Formula  Symmetry  Method  Remark  Result
Ce3VIn2Te4Se8  C2/m  ML-DFT-HSE06  -  estimated band gap 0.07 eV
amorphous Si0.7Zn0.3O0.91N0.39 on Ge  -  ML-r2SCAN with hybrid band edges  a learned potential made the glass; this method failed a lab check  electron barrier 2.68 eV